Surrogate-model predictions for known or invented materials.

When Ag1 Au1 F6 (space group No. 149) is calculated with ML-HSE06, the electronic permittivity is 7.5.